# A fitted model's guesses for possibly hypothetical materials (not first-principles results)

Q: What does ML-r2SCAN+U+rVV10 give for NiFe2F8 (space group C2/m, monoclinic)?
A: The hole density of states mass is 11.0 m_e.

Q: What does ML-r2SCAN give for Ca5Yb4Ru4Pb2S14O8 (space group Cmme, orthorhombic)?
A: The Young's modulus is 94 GPa.

Task: estimate the ML-r2SCAN result for Fe3In4Mn (space group P-3m1, trigonal).
Answer: interband ε2 (3 eV) 14.4

Task: estimate the ML-r2SCAN result for Ca3Co7Si2 (space group R-3m, rhombohedral).
Answer: volume 15.0 Å³ per atom

Task: estimate the ML-r2SCAN result for Cs2H2GeP4O14 (space group P-1, triclinic).
Answer: distance to the next conduction band 1.23 eV

Task: estimate the ML-DD-r2SCANH with spin-orbit coupling result for ISbO4 (space group Pna21).
Answer: excess of the least direct gap over the band gap by DD-r2SCANH 0.089 eV

Task: estimate the ML-r2SCAN result for Sr5ZnO6 (space group C2/m, monoclinic).
Answer: transverse sound speed 2.93 km/s

Task: estimate the ML-HSE06 result for CsK(NO3)2 (space group C2/c, monoclinic).
Answer: predicted band gap with spin-orbit coupling 5.20 eV

Q: What does ML-r2SCAN give for EuAgTiO4 (space group Pbcm, orthorhombic)?
A: The reflectance (633 nm) is 15.7 %.

Task: estimate the ML-r2SCAN+rVV10 shifted to the HSE06 gap result for SnP2S6 (space group Fdd2, orthorhombic).
Answer: birefringence at long wavelengths 0.200

Task: estimate the ML-r2SCAN+U result for TmFe3(BO3)4 (space group P21, monoclinic) (remark: 4f moments left out).
Answer: net magnetic moment 0.000 μB per atom

Q: What does ML-HSE06+SOC give for the AlAs1−xSbx (x = 0.1875)/Al0.25Ga0.75As0.8125Sb0.1875 heterojunction on a (001) In0.375Al0.625As substrate?
A: The predicted first layer's gap is 1.59 eV.

Task: estimate the ML-r2SCAN result for Ba7Bi8O24 (space group Pm-3m).
Answer: cohesive energy 4.47 eV/atom

Task: estimate the ML-r2SCAN result for FeOsSn (space group P4/nmm, tetragonal).
Answer: widest phonon gap 2 cm-1

Task: estimate the ML-r2SCAN result for Ni3Co4 (space group R-3m, rhombohedral) (remark: probably metallic, and in good metals electrons carry most of the heat).
Answer: minimum lattice thermal conductivity 1.49 W/(m K)

Task: estimate the ML-r2SCAN result for Sm2Ir4AlGe3 (space group P-4m2, tetragonal).
Answer: interband ε2 (0.75 eV) 34.6